Estimated by a model fitted to DFT

Cmcm YGe(001) on P6/mmm TaB2(0001) by surrogate r²SCAN+rVV10 => work of separation 3.05 J/m^2
Pm-3m PrHg(110) on a C2/m niobium diantimonide (20-1) substrate by surrogate r²SCAN+rVV10 => work of separation 1.86 J/m^2
Rh(111) on WO2(111) (tugarinovite structure) by surrogate r²SCAN+rVV10 (remark: this method has passed no lab check, and failed one on pairs that react) => work of separation 2.53 J/m^2
Fm-3m lanthanum antimonide (100) on a Fm-3m lithium hydride (100) substrate by surrogate r²SCAN+rVV10 (remark: this method failed a lab check: work of separation) => work of separation 0.4 J/m^2
Pnma ZrPtGe(101) on R-3m Ba3As2O8(0001) by surrogate r²SCAN+rVV10 (remark: this method failed a lab check: work of separation) => work of separation 1.07 J/m^2
C2/m tantalum diantimonide (001) on a F-43m zinc telluride (110) substrate by surrogate r²SCAN+rVV10 (remark: this method failed a lab check: work of separation) => work of separation 1.22 J/m^2
Pnma bismuth sulfide (100) on a Fm-3m rubidium hexachloroplatinate (110) substrate by surrogate r²SCAN+rVV10 => work of separation 0.18 J/m^2
Pm-3m ZrRu(100) on Fm-3m LaBi(100) by surrogate r²SCAN+rVV10 => work of separation 3 J/m^2
Pm-3m NbIr3(111) on a P-6m2 tungsten mononitride (10-10) substrate by surrogate r²SCAN+rVV10 => work of separation 2.84 J/m^2
Pm-3m TiRu(110) on a Pnma LaAsTe(001) substrate by surrogate r²SCAN+rVV10 (remark: this method failed a lab check: work of separation) => work of separation 2.15 J/m^2
P3221 SiO2(10-10) on P-3m1 BaMg2P2(0001) by surrogate r²SCAN+rVV10 => work of separation 1.98 J/m^2
R-3m molybdenum diboride (10-11) on an I4/mmm tungsten disilicide (001) substrate by surrogate r²SCAN+rVV10 => work of separation 3.89 J/m^2
P63/mmc Ti2GaN(0001) on a C2/m CuAl(10-1) substrate by surrogate r²SCAN+rVV10 => work of separation 3.67 J/m^2
Fd-3m lutetium titanate (100) on a P21 HZO(001) [ferroelectric hafnia (100)] substrate by surrogate r²SCAN+rVV10 => work of separation 2.14 J/m^2
Fm-3m iridium(100) on a Pnma dinickel germanide (001) substrate by surrogate r²SCAN+rVV10 => work of separation 4.56 J/m^2
lithium(110) bonded to silicon carbide (110) (zinc blende type) by surrogate r²SCAN+rVV10 (remark: this method failed its lab check) => work of separation 2.27 J/m^2
Pm-3m YbIn(100) on Imm2 Cu2SnTe3(101) by surrogate r²SCAN+rVV10 => work of separation 1.5 J/m^2
I4/mcm pentatungsten trisilicide (100) on a Pm-3m YZn(100) substrate by surrogate r²SCAN+rVV10 => work of separation 3.13 J/m^2
P-3m1 HfTe2(0001) on R3m KNO3(11-20) by surrogate r²SCAN+rVV10 (remark: this method failed a lab check: work of separation) => work of separation 0.21 J/m^2
R-3m Bi(0001) on Fm-3m Fe3Al(111) by surrogate r²SCAN+rVV10 => work of separation 1.84 J/m^2
P63/mmc beryllium(10-11) on a Cmce potassium peroxide (111) substrate by surrogate r²SCAN+rVV10 (remark: this method failed a lab check: work of separation) => work of separation 0.49 J/m^2
Im-3m lithium(110) on a P4/mmm MnPd(101) substrate by surrogate r²SCAN+rVV10 => work of separation 2.35 J/m^2
C2/c tantalum pentoxide (111) on a P2/c indium tantalate (010) substrate by surrogate r²SCAN+rVV10 => work of separation 1.33 J/m^2
Pm-3m cobalt aluminide (110) on a Fm-3m thorium(110) substrate by surrogate r²SCAN+rVV10 => work of separation 2.86 J/m^2
Im-3m niobium(100) on an I4/m Ti5Se4(100) substrate by surrogate r²SCAN+rVV10 => work of separation 2.34 J/m^2
hafnium(0001) bonded to matlockite-structured bismuth oxychloride (001) by surrogate r²SCAN+rVV10 (remark: this method failed a lab check: a work of adhesion's change between two substrates) => work of separation 1.76 J/m^2
Fm-3m Ac(111) on R-3 CrGeTe3(0001) by surrogate r²SCAN+rVV10 (remark: this method failed a lab check: work of separation) => work of separation 1.47 J/m^2
P-3m1 Ge2As2Te5(0001) on an I4/mmm lanthanum oxytelluride (101) substrate by surrogate r²SCAN+rVV10 => work of separation 0.43 J/m^2
Cc gallium(III) selenide (010) on a F-43m indium antimonide (100) substrate by surrogate r²SCAN+rVV10 => work of separation 0.48 J/m^2
R-3m bismuth(01-12) on a P-6m2 zirconium monotelluride (11-20) substrate by surrogate r²SCAN+rVV10 => work of separation 1.18 J/m^2
Pnnm chromium tetraboride (101) on a Pnma zirconium monogermanide (110) substrate by surrogate r²SCAN+rVV10 => work of separation 2.45 J/m^2
Pm-3m YPt3(110) on C2/m NbSb2(001) by surrogate r²SCAN+rVV10 => work of separation 3.81 J/m^2